Surrogate-model predictions

compound	symmetry	case	theory	remark	result
β-Si3N4	P63/m	complex of Br at a N site and a Be_i interstitial	ML-estimated HSE06	shallow levels aren't counted	ε(+2/0) referenced to the valence band edge 3.27 eV
baddeleyite (ZrO2)	-	Sc_Zr-O_i pair	ML-estimated HSE06	-	neutral binding energy 0.9 eV
4H-SiC	-	Si_C-Zn_Si pair	ML-HSE06	shallow levels aren't counted	ε(0/-1) referenced to the valence band edge 1.16 eV
diamond	-	carbon vacancy next to a lithium atom at an interstitial site	surrogate HSE06	-	association energy for v_C(-2) + Li_i(0) → v_C–Li_i(-2) 6.71 eV
zinc-blende InP	-	Cl_P-Ni_i pair	ML-estimated HSE06	-	binding energy of the complex formed via Cl_P(+2) + Ni_i(0) → Cl_P–Ni_i(+2) 0.13 eV
InGaZnO4	P2/m	complex of a Be atom occupying a Ga site and a Cr_i interstitial, an ordered alloy	ML-estimated HSE06	shallow levels aren't counted	position of the +3/+2 level above the VBM 0.52 eV
zinc-blende SiGe	-	substitutional O on the Ge sublattice beside Ga in place of one Si atom, an ordered alloy	ML-HSE06	-	binding energy (positive if they attract) (between neutral defects) 1.51 eV
β-Ga2O3	-	nearest-neighbor pair of La replacing a Ga atom and Be substituting for Ga	surrogate HSE06	-	pair binding energy at total charge -1 0.4 eV
α-quartz GeO2	P3121	nearest-neighbour configuration of a single Mo atom replacing Ge and one In atom in place of a host Ge atom	estimated HSE06	-	pair binding energy for a Fermi level at mid-gap 1.56 eV
germanium	-	complex of substitutional Bi on the Ge sublattice and an O atom at an interstitial site	surrogate HSE06	-	neutral complex dissociation energy 0.01 eV
α-quartz SiO2	P3221	C replacing a Si atom paired with an extra, interstitial Fe atom	surrogate HSE06	-	binding energy (positive if they attract) (C_Si(-2) + Fe_i(0) → C_Si–Fe_i(-2)) 2.2 eV
silicon	-	Ge substituting for Si paired with a vacancy on the Si site	surrogate HSE06	-	binding energy (positive if they attract) (Ge_Si(0) + v_Si(-2) → Ge_Si–v_Si(-2)) 0.39 eV
monoclinic HfO2	-	Y on Hf's site next to interstitial K	ML-predicted HSE06	-	energy released by the reaction Y_Hf(0) + K_i(+1) → Y_Hf–K_i(+1) 0.18 eV
zinc-blende CdTe	F-43m	F on Te's site next to interstitial Be	ML-HSE06	-	defect-pair binding energy for F_Te(-1) + Be_i(+2) + e⁻ → F_Te–Be_i(0) 1.46 eV
HfZrO4	Pc	vacant O site beside Se replacing an O atom, an ordered alloy	estimated HSE06	shallow levels aren't counted	location of ε(+4/+2) above the valence band edge 1.53 eV
α-Al2O3	R-3c	F interstitial in the first coordination shell of one S atom in place of a host O atom	ML-predicted HSE06	shallow levels aren't counted	E(+3/+2) − E_VBM 1.28 eV